Pm-3m LaZn(110) on P63/m Nb3S4(10-10) by ML-r2SCAN+rVV10 (remark: this method failed a lab check) → work per unit area to separate the interface into two free surfaces 2.0 J/m²
orthorhombic SrRuO3(010)/hexagonal AgAlO2(10-10) interface, coincidence cell 2 by ML-r2SCAN+rVV10 (remark: this method failed a lab check) → work per unit area to separate the interface into two free surfaces 1.2 J/m²
cubic SrF2(110)/cubic ZnTe(110) interface by ML-r2SCAN+rVV10 (remark: this method failed a lab check) → work per unit area to separate the interface into two free surfaces 0.4 J/m²
cubic Pd(100)/tetragonal PrSF(001) interface by ML-r2SCAN+rVV10 (remark: this method failed a lab check) → work per unit area to separate the interface into two free surfaces 2.1 J/m²
trigonal SiTe2(0001)/cubic Nb(100) interface, coincidence cell 4 by ML-r2SCAN+rVV10 (remark: this method failed a lab check) → work per unit area to separate the interface into two free surfaces 3.1 J/m²
Cmcm YSi(001) on I4/mmm Ba4As2O(001) by ML-r2SCAN+rVV10 (remark: this method failed a lab check) → work per unit area to separate the interface into two free surfaces 0.9 J/m²
cubic BeS(110)/cubic HfN(100) interface by ML-r2SCAN+rVV10 (remark: this method failed a lab check) → work per unit area to separate the interface into two free surfaces 1.1 J/m²
cubic PaAs(100)/tetragonal CdSiAs2(110) interface by ML-r2SCAN+rVV10 (remark: this method failed a lab check) → work per unit area to separate the interface into two free surfaces 1.3 J/m²
orthorhombic SrSnO3(001)/cubic GaAs(100) interface, coincidence cell 2 by ML-r2SCAN+rVV10 (remark: this method failed a lab check) → work per unit area to separate the interface into two free surfaces 1.3 J/m²
tetragonal W2B(001)/tetragonal CuGaTe2(110) interface by ML-r2SCAN+rVV10 (remark: this method failed a lab check) → work per unit area to separate the interface into two free surfaces 2.5 J/m²
cubic ZrOS(110)/orthorhombic OsP2(010) interface by ML-r2SCAN+rVV10 (remark: this method failed a lab check) → work per unit area to separate the interface into two free surfaces 1.1 J/m²
cubic Al(100)/cubic C(110) interface, coincidence cell 2 by ML-r2SCAN+rVV10 (remark: this method failed a lab check) → work per unit area to separate the interface into two free surfaces 4.2 J/m²
cubic RuSi(110)/orthorhombic GeSe(100) interface by ML-r2SCAN+rVV10 (remark: this method failed a lab check) → work per unit area to separate the interface into two free surfaces 1.3 J/m²
Fm-3m NaF(100) on Pmn21 Cu2HgSiSe4(010) by ML-r2SCAN+rVV10 (remark: this method failed a lab check) → work per unit area to separate the interface into two free surfaces 0.2 J/m²
cubic TiW(100) [bcc (100)]/orthorhombic BaGeO3(001) interface by ML-r2SCAN+rVV10 (remark: this method failed a lab check) → work per unit area to separate the interface into two free surfaces 1.3 J/m²
tetragonal Gd2BiO2(001)/tetragonal MnPt(001) interface, coincidence cell 4 by ML-r2SCAN+rVV10 (remark: this method failed a lab check) → work per unit area to separate the interface into two free surfaces 3.4 J/m²